Estimates for ideal, clean interfaces

- Im-3m Nb(100) on I41/amd WB(001): ML-estimated r2SCAN+rVV10 work of separation 4.72 J/m²